Surrogate-model predictions

- Cu3Au(111) on MoN(10−11) (δ-MoN structure): ML-predicted r2SCAN+rVV10 (remark: this method has passed no lab check, and failed one on pairs that react) work of separation 2.76 J/m²
- rhombohedral B<sub>6</sub>As(10-11)/trigonal Te(10-10) interface: ML-predicted r2SCAN+rVV10 work of separation 1.71 J/m²
- pyrite-type PdSb<sub>2</sub>(110)/monoclinic ScTaO<sub>4</sub>(110) interface: ML-predicted r2SCAN+rVV10 (remark: this method failed a lab check: work of separation) work of separation 0.57 J/m²
- L12 ThRh<sub>3</sub>(100)/cubic SrO(100) interface: ML-predicted r2SCAN+rVV10 (remark: this method failed a lab check: work of separation) work of separation 1.47 J/m²
- cubic TiC(100)/hexagonal YCuO<sub>2</sub>(11-22) interface: ML-predicted r2SCAN+rVV10 (remark: this method failed a lab check: work of separation) work of separation 1.27 J/m²
- rhombohedral Ni<sub>3</sub>S<sub>2</sub>(10-11)/H-phase Ti<sub>2</sub>AlN(0001) interface: ML-predicted r2SCAN+rVV10 work of separation 3.79 J/m²
- cubic CsPbF<sub>3</sub>(110)/rhombohedral Ga<sub>2</sub>O<sub>3</sub>(01-12) interface: ML-predicted r2SCAN+rVV10 work of separation 0.91 J/m²
- orthorhombic Pd<sub>3</sub>Te<sub>2</sub>(010)/3C-Ag(110) interface: ML-predicted r2SCAN+rVV10 work of separation 1.94 J/m²
- delafossite PtCoO<sub>2</sub>(01-12)/cubic SrF<sub>2</sub>(110) interface: ML-predicted r2SCAN+rVV10 (remark: this method failed a lab check: work of separation) work of separation 0.71 J/m²
- hexagonal Zr(10-10)/hexagonal CdS(10-10) interface: ML-predicted r2SCAN+rVV10 (remark: this method failed a lab check: work of separation) work of separation 2.54 J/m²
- P4/mcc NbTe4(111) on P21 Te2O5(10-1): ML-predicted r2SCAN+rVV10 (remark: this method failed a lab check: work of separation) work of separation 0.87 J/m²
- CrB-type TaB(001)/hexagonal Ru<sub>2</sub>B<sub>3</sub>(10-10) interface: ML-predicted r2SCAN+rVV10 work of separation 4.87 J/m²